Formula; Space group; System; Theory; Remark; Result
amorphous W₆₉Co₁₈N₆H₇ (at.%, 2.433 g/cm3); -; -; ML-DFT (r2SCAN); a learned potential made the glass; static dielectric constant ε0 17.7
Mg₈Pd₂Zn; C2/m, no. 12; -; ML-DFT (r2SCAN); -; estimated energy gap 0.00 eV
interface between Cu (111) and Y₂SiO₅ (1̄11) (X2 oxyorthosilicate structure); -; -; ML-r²SCAN+rVV10 with HSE06 band edges; -; Schottky barrier Φn 3.05 eV
molybdenum mononitride (MoN); P6̄m2, no. 187; (0001) facet; an ML model of the study of adsorption in HSE06 (starting from r²SCAN's structures); -; ΔE_ads(CO) at the HSE06 level -1.67 eV